Task: estimate the ML-r2SCAN meta-GGA result for intermetallic Mg3PtBi [P2_1/m].
Answer: bulk modulus 49 GPa